Machine-learning estimates, not calculations

ML-predicted HSE run on α-Al₂O₃ (space group R3̄c, rhombohedral), Ga_Al–Li_Al complex finished: binding energy (positive if they attract) (Ga_Al(0) + Li_Al(+2) → Ga_Al–Li_Al(+2)) = -0.04 eV
ML-predicted HSE run on α-quartz SiO₂, F_O–Fe_Si complex finished: binding energy (positive if they attract) (F_O(-1) + Fe_Si(-1) → F_O–Fe_Si(-2)) = -0.28 eV
surrogate HSE run on zincblende InP (space group F4̄3m, cubic), Cd_In–Ti_In complex finished: binding energy (positive if they attract) (Cd_In(-1) + Ti_In(+1) → Cd_In–Ti_In(0)) = 0.34 eV
estimated HSE run on zincblende SiGe (space group F4̄3m, cubic), Sb_Ge–Hᵢ complex, an ordered alloy finished: binding energy (positive if they attract) (between neutral defects) = 1.53 eV
estimated HSE run on o-HfO₂ (space group Pca2₁, orthorhombic), O-on-Hf antisite defect adjacent to a vanadium interstitial defect finished: binding energy (positive if they attract) (O_Hf(0) + vanadium_i(+3) → O_Hf–vanadium_i(+3)) = 1.68 eV
estimated HSE run on wurtzite AlN, Mn_Al–Nᵢ complex finished: binding energy (positive if they attract) (Fermi level at the conduction band's bottom) = -0.81 eV
ML-predicted HSE run on rutile SnO₂ (space group P4₂/mnm, tetragonal), As_O–Ta_Sn complex finished: binding energy (positive if they attract) (between neutral defects) = 1.31 eV
ML-estimated HSE run on monoclinic HfZrO₄ (space group Pc, monoclinic), Lu_Zr–O_Zr complex, an ordered alloy finished: binding energy (positive if they attract) (Lu_Zr(-1) + O_Zr(-1) → Lu_Zr–O_Zr(-2)) = 0.28 eV
surrogate HSE run on HfSiO4 (space group I41/amd), C on Hf's site next to Zr on Si's site finished: binding energy (positive if they attract) (C_Hf(-2) + Zr_Si(0) → C_Hf–Zr_Si(-2)) = 1.36 eV
surrogate HSE run on Ge-I, O_Ge–Crᵢ complex finished: binding energy (positive if they attract) (O_Ge(0) + Cr_i(+1) → O_Ge–Cr_i(+1)) = 1.6 eV
surrogate HSE run on 2H-WSe₂, Sb_W–Sc_W complex finished: binding energy (positive if they attract) (between neutral defects) = 0.64 eV
ML-predicted HSE run on periclase (MgO), Mn_Mg–Nb_Mg complex finished: binding energy (positive if they attract) (Mn_Mg(-1) + Nb_Mg(0) + e⁻ → Mn_Mg–Nb_Mg(-2)) = 0.79 eV